{"formula": "AuGeTe", "sg": "Pca2_1, no. 29", "xc": "ML-r²SCAN+rVV10", "formation energy [eV/atom]": -0.04}
{"formula": "TiNbGaN", "sg": "P-6m2", "xc": "ML-r²SCAN", "formation energy [eV/atom]": -1.08}
{"formula": "Hg(OH)Cl", "sg": "P-3m1, no. 164", "xc": "ML-HSE06+D3", "formation energy [eV/atom]": -0.72}
{"formula": "Y4Fe3N5", "sg": "P-62m, no. 189", "xc": "ML-r²SCAN", "formation energy [eV/atom]": -1.23}
{"formula": "SrPtGa2Sn", "sg": "C2/m, no. 12", "xc": "ML-r²SCAN", "formation energy [eV/atom]": -0.68}
{"formula": "Au6In2Sn", "sg": "C2/m, no. 12", "xc": "ML-r²SCAN", "formation energy [eV/atom]": -0.10}
{"formula": "LiZr3Rh2N", "sg": "Fd-3m, no. 227", "xc": "ML-r²SCAN", "formation energy [eV/atom]": -1.01}
{"formula": "YBiO2Br2", "sg": "P4mm", "xc": "ML-r²SCAN+rVV10", "formation energy [eV/atom]": -2.28}